formula	space group	functional	maximum on-site magnetic moment [μ_B]
Mo2HfO5	Cc	ML-r²SCAN+U	1.6
V2In4O11	P-1	ML-r²SCAN+U	0.8